* Sn3O4 (P42/mbc), O vacancy: ML-HSE06 hybrid DFT (remark: further charges may be stable) ε(0/-) − Ev 2.09 eV
* GaAs/AlGaN (Al fraction 0.5625) heterostructure, (0001) orientation, at the in-plane lattice constant of AlN: ML-HSE06 with spin–orbit coupling (remark: this method failed a lab check) VBM of GaAs relative to Al0.5625Ga0.4375N 1.52 eV
* HgZnTe (Hg fraction 0.125)/In0.1875Ga0.8125As0.25Sb0.75 heterostructure, (001) orientation, at the in-plane lattice constant of InP: ML-HSE06 with spin–orbit coupling (remark: this method failed a lab check) CBM of In0.1875Ga0.8125As0.25Sb0.75 relative to Hg0.125Zn0.875Te -0.65 eV
* I41/amd Sn(100) on F-43m ZnS(111)A: ML-r²SCAN+rVV10 with HSE06 band edges (remark: this method failed a lab check) n-SBH 1.74 eV
* orthorhombic CsLiO2 (Cmcm): ML-r2SCAN meta-GGA r2SCAN electronic dielectric constant 2.82
* amorphous As57Al26B17 oxide: ML-r²SCAN+rVV10 (remark: a learned potential made the glass) ρ 3.44 g/cm3
* MoRu in contact with a-HfO2, interfacial oxygen 4.5 nm⁻²: ML-r2SCAN meta-GGA (remark: a learned potential made the glass) unrelaxed Wad 2.88 J/m²
* monoclinic BeZn3Sn2O8 (Cc): ML-r2SCAN meta-GGA (remark: without LO-TO splitting) top zone-centre optical mode 768 cm⁻¹
* monoclinic Ca4Sb6S13 (C2/m): ML-HSE06 hybrid DFT predicted VBM–CBM gap 1.69 eV
* monoclinic Zn4In2Ga5(40-1) (C2/m): ML-r2SCAN meta-GGA γ_surf 0.53 J/m²
* amorphous Si84P10Li6 oxide: ML-r²SCAN+rVV10 (remark: a learned potential made the glass) ρ 2.25 g/cm3
* LaPtCd (Cmcm), (001) surface: ML-DFT (PBEsol) E_vac − EF 3.49 eV
* orthorhombic RbPdF5 (Imma): ML-r2SCAN meta-GGA K0 27.6 GPa
* β-Ga2O3/β-AlIn0.25Ga0.75O3 heterostructure, (001) orientation, at the in-plane lattice constant of β-Al0.75Ga1.25O3: an ML model of a dielectric-dependent hybrid with spin–orbit coupling (remark: this method failed a lab check) CBM of β-AlIn0.25Ga0.75O3 relative to β-Ga2O3 0.52 eV
* SrPbWO4 (P212121): ML-r2SCAN meta-GGA static relative permittivity 23.2
* fcc Pd(110) on top of tetragonal BaO2(110): ML-r²SCAN+rVV10 with HSE06 band edges (remark: this method failed a lab check) n-SBH 1.74 eV
* fcc Au(111) on top of orthorhombic BaZnF4(010): ML-r²SCAN+rVV10 with HSE06 band edges (remark: this method failed a lab check) n-SBH 2.89 eV
* Ba6HfO8 (Fm-3m): ML-r²SCAN+rVV10 shear modulus 41.4 GPa
* α-wolfram, Si at infinite dilution: ML-r2SCAN meta-GGA enthalpy of solution from the pure element 0.53 eV
* Al0.75Ga0.25As0.5625P0.4375/InGaP (In fraction 0.3125) heterostructure, (110) orientation, at the in-plane lattice constant of Si: ML-HSE06 with spin–orbit coupling (remark: this method failed a lab check) CBM of In0.3125Ga0.6875P relative to Al0.75Ga0.25As0.5625P0.4375 0.24 eV
* Y–Si–O–N glass (35.1 at.% Y, 8.8 at.% Si, 28.1 at.% O and 28.1 at.% N): ML-r²SCAN+rVV10 (remark: a learned potential made the glass) Young's modulus E 115 GPa
* In2AsP(110) covered by PdCu3: ML-r²SCAN with HSE06 band edges (remark: this method failed a lab check) n-SBH -0.03 eV
* triclinic Cr3Rh3S8(121) (P-1): an ML model of the study of adsorption in HSE06+D4 (starting from r²SCAN's structures) HSE06-D4 Ead of S -0.53 eV
* trigonal Na4Mn5CoS4 (P3m1): ML-r2SCAN meta-GGA formation energy from the elements -0.81 eV per atom
* triclinic Ni8HfO(Se2O5)6(Se2O6)(SeO3) (P1): ML-r²SCAN+rVV10 K0 49.4 GPa
* monoclinic K3YSi2O7 (P2/c), neutral vacant O site, O-rich: ML-r2SCAN meta-GGA defect formation energy 6.14 eV
* monoclinic MgZn3W4O16 (P2): ML-r2SCAN meta-GGA static relative permittivity 17.3
* orthorhombic Mg2TeO5 (Cmcm), Va_O migration, ion charge: -2, path: the easiest: ML-r²SCAN on a learned potential's paths barrier height for migration 0.88 eV
* CaYIn5Se10 (Cmc21): ML-HSE06 hybrid DFT ion-clamped dielectric constant 6.40
* trigonal Bi4As2S3 (P-3m1), interstitial H: an ML model of the study of a defect (r²SCAN+rVV10, against HSE06's band edges) (remark: further charges may be stable) defect formation energy at mid-gap under the most favorable growth conditions 0.52 eV
* tetragonal Zr2MoN2(301) (I4/mmm): ML-r2SCAN meta-GGA γ_surf 1.93 J/m²
* amorphous As25Ga20Te9S46: an ML model of a learned potential ρ 3.73 g/cm3